# Estimates from a network trained on simulations for real and hypothetical materials (not simulated directly)

With ML-r²SCAN, we obtain for a dilute Zr solute in Zn [Im-3m] a dissolution energy from the elemental solute of -0.49 eV.
Calculations on the (210) C7H6Cl3NO surface [No. 19] (from the bulk band edges) with ML-HSE yield a VBM depth below vacuum of 6.83 eV.
Calculations on W(110)/wurtzite-structured BeO(10−10) with ML-r2SCAN+rVV10 with HSE06 band edges yield a Φ_Bn of 5.20 eV.
With ML-HSE, we obtain for interstitial O in LaAsO4 [I41/amd] (remark: further charges may be stable) an E(1+/0) - E_VBM of 1.25 eV.
Calculations on cubic Ba2MgWO6(110)/cubic RuS2(100) with ML-r2SCAN+rVV10 (remark: this method failed a lab check) yield an ideal work of separation (W_sep) of 0.97 J/m^2.
Calculations on Li2AlV [No. 143] with ML-r²SCAN yield a bulk modulus of 47.3 GPa.
Calculations on PbRbPS4 [No. 62] with ML-HSE yield an estimated E_gap of 3.15 eV.
With ML-r2SCAN on a learned potential's paths, we obtain for interstitial germanium diffusion in Ge3Ga [No. 63] (path: the easiest) an activation energy for migration of 0.21 eV.
Calculations on the (01-12) surface of Ba2AuAt [R-3m] with ML-r2SCAN+rVV10 yield an electron work function of 2.40 eV.
Calculations on MgSr2Sb2 [No. 36] with ML-r2SCAN and r2SCAN+rVV10 yield a total (electronic + ionic) dielectric constant of 14.4.
Calculations on the interface between Ca5Ag3 and InP(001) with ML-r2SCAN with HSE06 band edges (remark: this method failed a lab check) yield a Φ_Bn of -0.07 eV.
With ML-r²SCAN, we obtain for the (105) Ni2SrB2C surface [No. 139] an electron work function of 3.12 eV.
With ML-r²SCAN, we obtain for the (10-10) AlCoO2 surface [No. 194] (from the bulk band edges) a VBM depth below vacuum of 4.80 eV.
Calculations on Mn3Gd2SbP4O19 [No. 19] with ML-r2SCAN+U yield a bulk modulus of 105 GPa.
With ML-r2SCAN+U, we obtain for CrEuSrO4 [No. 107] (at 300 K) a lattice contribution to thermal conductivity in the isotopically pure limit of 6.4 W m⁻¹ K⁻¹.
With ML-r2SCAN+rVV10, we obtain for BiTl3Br6 [No. 14] an E_f of -0.91 eV atom⁻¹.